Calculated results with some random noise added

monoclinic HfO2 (P21/c), Ba on Hf's site next to La on Hf's site by approximate HSE06 (remark: the host may rearrange around Ba_Hf–La_Hf(0); the host may rearrange around Ba_Hf–La_Hf(-1)) => CBM-referenced depth of ε(0/-1) 4.51 eV